None of the values below was calculated or measured; each is a machine-learned estimate of what the named method would yield. Some random noise has been added.

For an interstitial Mn atom at the junction of MoN (rock salt) and Si(001) (remark: an idealized interface), the interfacial segregation energy expected from ML-estimated DFT-r2SCAN is -1.2 eV.
Method: ML-estimated DFT-r2SCAN; property: interfacial segregation energy (energy at the preferred interface site, taking the semiconductor interior as zero); structure: interstitial Li in the interfacial region of a-Al0.5Ca0.5O0.91N0.23/Si3Ge(001) (remark: an idealized interface; a learned potential made the glass); value: -1.0 eV.
Going by ML-estimated DFT-r2SCAN, the bulk-to-interface segregation energy for S at an interstitial site at the Si(111) face beneath a layer of HfGe (remark: an idealized interface) should be about -1.7 eV.
As for S at a site normally held by Ge at an interface site in the EuSi2 (ThSi2 type)/Ge(110) stack (remark: an idealized interface), the dopant segregation energy (positive if the dopant prefers the semiconductor interior to every interface site) with ML-estimated DFT-r2SCAN comes out at -3.78 eV.
ML-estimated DFT-r2SCAN predicts the segregation energy per atom (most stable interface position minus a position inside the semiconductor) for TaSn2 on Si(001) with one Fe atom in an interstitial position at the interface (remark: an idealized interface) to be -2.3 eV.
Turning to a single Bi atom replacing Ge sitting between the TiSi film and the Ge(111) surface (remark: an idealized interface), the ML-estimated DFT-r2SCAN segregation energy (negative when the best interface site is more stable than a site inside the semiconductor) amounts to -1.51 eV.
Based on ML-estimated DFT-r2SCAN, the interfacial segregation energy for Zn occupying one Si site in the interfacial region of YSi/SiGe(110) (remark: an idealized interface) is estimated at -1.13 eV.
In ML-estimated DFT-r2SCAN, the dopant segregation energy associated with an interface between Ca and SiGe(001) containing the Te-on-Si substitution (remark: an idealized interface) is -3.08 eV.
For a system consisting of Te on the Ge sublattice in the interfacial region of Re/Ge(001) (remark: an idealized interface), the ML-estimated DFT-r2SCAN segregation energy (energy change on moving the dopant from inside the semiconductor to its most stable interface site) is about -2.0 eV.
The entry for the H interstitial at the boundary between Si(110) and a film of TiPt8 (remark: an idealized interface) records the ML-estimated DFT-r2SCAN segregation energy (energy change on moving the dopant from inside the semiconductor to its most stable interface site) as -1.22 eV.
Applied to the As_Si substitutional defect located at the Si(001)/ZrW2 boundary (remark: an idealized interface), ML-estimated DFT-r2SCAN gives the bulk-to-interface segregation energy as -1.0 eV.
According to ML-estimated DFT-r2SCAN, the dopant segregation energy (best interface site relative to the semiconductor interior, negative if the interface is preferred) for a-SiO2 on Si(001) with the S_Si substitutional defect at the interface (remark: an idealized interface; a learned potential made the glass) equals -1.1 eV.
As for an interface between Mg and Ge(001) containing one Be atom in place of a host Ge atom (remark: an idealized interface), the segregation energy (energy change on moving the dopant from inside the semiconductor to its most stable interface site) with ML-estimated DFT-r2SCAN comes out at -0.9 eV.
